Formula & Space group & Method & Work function [eV] \\
\hline
CaZn$_2$Al$_3$ (11$\bar{2}$2) & P6/mmm & ML-DFT-r2SCAN & 3.90 \\